Predictions of a model fitted to DFT for materials that may not exist:

[ML-HSE06 with spin–orbit coupling] In0.1875Ga0.8125As/Al0.25Ga0.75As0.875Sb0.125 on GaAs(001): estimated Eg(first layer) = 1.0 eV
[ML-HSE06 with spin–orbit coupling] Zn0.0625Cd0.9375S0.0625Te0.9375–Cd0.625Hg0.375Te heterointerface on a (001) Hg0.375Cd0.625Te substrate: estimated Eg(first layer) = 1.2 eV
[ML-HSE06 with spin–orbit coupling] In0.3125Ga0.6875Sb/In0.25Ga0.75As0.8125P0.1875 on InP(110): estimated Eg(first layer) = 0.29 eV
[ML-HSE06 with spin–orbit coupling] In0.375Ga0.625As0.875Sb0.125–Al0.125In0.875P heterointerface on a (001) InAs substrate: estimated Eg(first layer) = 0.22 eV
[ML-HSE06 with spin–orbit coupling] Ga0.75Al0.25As–In0.375Al0.375Ga0.25P heterointerface on a (001) GaAs substrate: estimated Eg(first layer) = 1.6 eV
[ML-HSE06 with spin–orbit coupling] InP0.75As0.25–Ga0.625In0.375As heterointerface on a (001) InAs substrate: estimated Eg(first layer) = 0.8 eV
[ML-HSE06 with spin–orbit coupling] In0.5Al0.5As0.3125P0.6875–In0.625Al0.375As0.1875P0.8125 heterointerface on a (110) GaAs substrate: estimated Eg(first layer) = 1.9 eV
[ML-HSE06 with spin–orbit coupling] In0.375Ga0.625As0.875Sb0.125–In0.4375Ga0.5625As0.375Sb0.625 heterointerface on a (001) InAs substrate: estimated Eg(first layer) = 0.22 eV
[ML-HSE06 with spin–orbit coupling] GaAs–AlP0.0625As0.9375 heterointerface on a (001) Al0.75Ga0.25P substrate: estimated Eg(first layer) = 1.4 eV
[ML-HSE06 with spin–orbit coupling] Ge0.125Si0.875–Si heterointerface on a (110) Ge substrate: estimated Eg(first layer) = 0.8 eV
[ML-HSE06 with spin–orbit coupling] GaAs–GaP0.25As0.75 heterointerface on a (001) GaP0.75Sb0.25 substrate: estimated Eg(first layer) = 1.4 eV
[ML-HSE06 with spin–orbit coupling] In0.5625Al0.125Ga0.3125P–In0.1875Al0.75Ga0.0625As0.1875Sb0.8125 heterointerface on a (110) In0.375Al0.625As substrate: estimated Eg(first layer) = 1.6 eV
[ML-HSE06 with spin–orbit coupling] In0.5Al0.5P/In0.625Al0.3125Ga0.0625P on GaAs(001): estimated Eg(first layer) = 2.2 eV
[ML-HSE06 with spin–orbit coupling] MgS/Hg0.3125Zn0.6875S on GaAs(110): estimated Eg(first layer) = 4.6 eV
[ML-HSE06 with spin–orbit coupling] Ge0.5625Si0.4375–Ge0.96875Si0.03125 heterointerface on a (001) Ge substrate: estimated Eg(first layer) = 0.7 eV
[ML-HSE06 with spin–orbit coupling] Ga0.875In0.125As–In0.3125Al0.5Ga0.1875As0.625P0.375 heterointerface on a (001) Al0.4375Ga0.5625As substrate: estimated Eg(first layer) = 1.1 eV
[ML-HSE06 with spin–orbit coupling] Ge/Si0.53125Ge0.46875 on GaAs(001): estimated Eg(first layer) = 0.7 eV
[ML-HSE06 with spin–orbit coupling] Hg0.3125Zn0.1875Mg0.5S0.4375Se0.3125Te0.25/CdS0.9375Te0.0625 on InP(001): estimated Eg(first layer) = 1.6 eV
[ML-HSE06 with spin–orbit coupling] ZnSe–ZnS0.0625Se0.375Te0.5625 heterointerface on a (110) ZnSe substrate: estimated Eg(first layer) = 2.3 eV
[ML-HSE06 with spin–orbit coupling] Ga0.375In0.625Sb–In0.375Al0.625As0.6875Sb0.3125 heterointerface on a (001) GaAs0.5Sb0.5 substrate: estimated Eg(first layer) = 0.19 eV
[ML-HSE06 with spin–orbit coupling] In0.3125Al0.1875Ga0.5Sb/Al0.75Ga0.25As0.3125Sb0.6875 on AlAs0.1875Sb0.8125(110): estimated Eg(first layer) = 0.6 eV
[ML-HSE06 with spin–orbit coupling] Ga0.4375Al0.5625P–GaAs0.1875P0.375Sb0.4375 heterointerface on a (110) Ge substrate: estimated Eg(first layer) = 2.0 eV
[ML-HSE06 with spin–orbit coupling] Ga0.3125Al0.6875As–GaP heterointerface on a (001) GaAs substrate: estimated Eg(first layer) = 2.0 eV
[ML-HSE06 with spin–orbit coupling] Ga0.6875In0.3125P–Ga0.6875Al0.3125P heterointerface on a (001) AlP substrate: estimated Eg(first layer) = 2.0 eV